crystal  symmetry  case  functional  remark  result
La4N3O  Pm-3m, cubic  -  ML-r2SCAN meta-GGA  -  G 73 GPa
C2GaMoNbSn2  P6_3mc, hexagonal  -  ML-r2SCAN meta-GGA  -  estimated VBM–CBM gap 0.0 eV
AgHfP2Se9Y  R-3m, rhombohedral  -  ML-r2SCAN+rVV10  -  estimated VBM–CBM gap 1.1 eV
Hf3Nb6Ti(31-1)  P2_1/m, monoclinic  -  an ML model of the study of adsorption in HSE06+D4 (starting from r2SCAN's structures)  -  HSE06+D4 adsorption energy of hydrogen -1.3 eV
ZrTe2/1L α-In2Se3 (octahedral In down)  -  -  ML-r2SCAN+rVV10 with HSE06 band edges  this method failed a lab check  electron barrier height -0.1 eV
amorphous SiO2/HfO2 with an oxide layer of P  -  -  ML-r2SCAN meta-GGA  a learned potential made the glass; this method failed a lab check; the HfO2 is largely crystalline  threshold-voltage change (ΔV_TH) -0.48 V
AlMo4Se8  F-43m, cubic  -  ML-r2SCAN meta-GGA  without LO-TO splitting  highest Γ-point phonon frequency 381 cm-1
a-As19S81  -  -  an ML model of a learned potential  -  density (d) 2.4 g/cc
HgTi5Zr8  Pmmm, orthorhombic  -  ML-r2SCAN meta-GGA  -  ρ(300 K) 134 μΩ·cm
amorphous In18Zn25Te57  -  -  ML-r2SCAN meta-GGA  a learned potential made the glass  ε_s 18
amorphous 36.1In2O3–38.1SrO–25.9GeO2 (mol%)  -  -  ML-r2SCAN+rVV10  a learned potential made the glass  Young's modulus of elasticity 78 GPa
Ni4Bi3Te2  P-6m2  -  ML-r2SCAN meta-GGA  -  G 19 GPa
GeO5V2(010)  P-1, triclinic  -  ML-r2SCAN meta-GGA  -  surface energy per unit area 1.2 J/m2
Ga10LiNiO16  C222_1, orthorhombic  -  ML-DFT (PBEsol)  -  G 77 GPa
Au2La3Pd  Cmmm, orthorhombic  -  ML-r2SCAN meta-GGA  -  bulk modulus B_0 70 GPa
a-Al2O3 with a MgZn overlayer  -  -  ML-r2SCAN meta-GGA  a learned potential made the glass  unrelaxed interfacial separation energy per unit area 1.6 J/m2
AgBi3S12SbSc3  R3, rhombohedral  -  ML-HSE06 hybrid DFT  -  ε_inf 9
GeRu5(100)  Cmmm, orthorhombic  -  ML-r2SCAN meta-GGA  -  WF 4.8 eV
Ti  P6_3/mmc, hexagonal  Ca in dilute solid solution  ML-r2SCAN meta-GGA  -  solution enthalpy referenced to the pure solute element 2.2 eV
KNaO(110)  P4/nmm, tetragonal  from the bulk band edges  ML-r2SCAN meta-GGA  -  E_vac − E_VBM 2.7 eV
monolayer WSi2N4 on TiN(100)  -  -  ML-r2SCAN+rVV10  -  unrelaxed separation energy per unit area 0.5 J/m2
amorphous Si53Ge39Y8 oxide  -  -  ML-r2SCAN meta-GGA  a learned potential made the glass  ε_s 5.4
NbCr2 in contact with AlP (001)  -  -  ML-r2SCAN meta-GGA  -  interface energy 0.8 J/m2